## RbK2GaAs2 [Ibam]
ML-r²SCAN+rVV10 results
spacing of the two lowest CBs: 1.0 eV

## Na4Ca2HfP4 [Cc]
ML-r2SCAN results
spacing of the two lowest CBs: 0.2 eV

## SrPt2O3 [I41/amd]
ML-r2SCAN results
spacing of the two lowest CBs: 0.1 eV

## calcium metaplumbate [R-3]
ML-r2SCAN results
spacing of the two lowest CBs: 2.9 eV

## LuTaS4 [P21/c]
ML-r²SCAN+rVV10 results
spacing of the two lowest CBs: 0.4 eV

## Na5AuSb2 [R-3m]
ML-r²SCAN+rVV10 results
spacing of the two lowest CBs: 1.3 eV

## NaSrScF6 [P-31c]
ML-r2SCAN results
spacing of the two lowest CBs: 0.0 eV

## calcium imide [P6/m]
ML-r2SCAN results
spacing of the two lowest CBs: 0.6 eV

## strontium metavanadate [C2/m]
ML-r2SCAN results
spacing of the two lowest CBs: 0.1 eV

## Sr2Ca3Sb4 [P21/c]
ML-r²SCAN+rVV10 results
spacing of the two lowest CBs: 0.0 eV

## Mg2CdAs2 [P3m1]
ML-r2SCAN results
spacing of the two lowest CBs: 1.0 eV

## Rb7Pa2Se3O6F15 [P21/m]
ML-r2SCAN results
spacing of the two lowest CBs: 0.0 eV

## Fr2NaLiGdBr7 [Fm-3m]
ML-r²SCAN+rVV10 results
spacing of the two lowest CBs: 0.0 eV

## Cs10Cd6Hg2Te14S3 [C2/c]
ML-r²SCAN+rVV10 results
spacing of the two lowest CBs: 0.1 eV

## LiHfB2SbAs2O11 [P21/m]
ML-r2SCAN results
spacing of the two lowest CBs: 0.1 eV

## Rb3SeF7 [P-3c1]
ML-r2SCAN results
spacing of the two lowest CBs: 0.1 eV

## MgTiGa2Bi2 [I-42d]
ML-r2SCAN results
spacing of the two lowest CBs: 0.0 eV

## Ca3Ag2F8 [C2/m]
ML-r²SCAN+rVV10 results
spacing of the two lowest CBs: 2.8 eV

## Ba2YGaTe4 [P2/m]
ML-r²SCAN+rVV10 results
spacing of the two lowest CBs: 0.9 eV

## C16H12Br2SbS [Ibca]
ML-r²SCAN+rVV10 results
spacing of the two lowest CBs: 0.0 eV

## Al3RuO6 [R32]
ML-r2SCAN results
spacing of the two lowest CBs: 0.8 eV

## Fr2Li3H5 [C2/m]
ML-r²SCAN+rVV10 results
spacing of the two lowest CBs: 0.7 eV

## InAl2AsP2 [Cmc21]
ML-r²SCAN+rVV10 results
spacing of the two lowest CBs: 0.0 eV

## KGaC4O4 [P-43m]
ML-r2SCAN results
spacing of the two lowest CBs: 0.0 eV